Values estimated by a neural network (not calculations):

| Formula | Functional | Remark | CBM of Er0.6Zr0.4O1.7 relative to Si [eV] |
|---|---|---|---|
| amorphous Er0.6Zr0.4O1.7 in contact with Si | ML-r²SCAN with hybrid band edges | a learned potential made the glass; this method failed a lab check; 4f levels left out | 1.56 |